Machine-learning estimates, not calculations

zinc-blende BN, diffusion of the Nb_B-V_B complex, charge state -1 by ML-r²SCAN → migration barrier 3.81 eV
4H-SiC, H interstitial defect next to Te on the Si site by estimated HSE06 (remark: shallow levels aren't counted) → transition level (+1/-1) above E_v 2.82 eV
β-Ga₂O₃, interstitial Sb diffusion, charge state +1 by estimated HSE06 → migration barrier 0.54 eV
Al1 N1, O on the N site next to Fe on the Al site by ML-estimated HSE06 → E_b ((Fe_Al–O_N)⁰ from Fe_Al⁻¹ + O_N⁺¹, positive means attraction) 1.2 eV